Within ML-r2SCAN, non-crystalline Ni-P-Fe (17 at.% P and 7 at.% Fe, balance Ni) (remark: a learned potential made the glass) is found to have a density of 8.22 g/cm³.
amorphous Ge43Ir16Sn41 was studied in ML-r²SCAN+rVV10 (remark: a learned potential made the glass), where its density equals 7.48 g/cm³.